Within ML-r²SCAN, Nb4Fe3 [I-43d, No. 220] is found to have a formation energy from the elements of 0.10 eV atom⁻¹.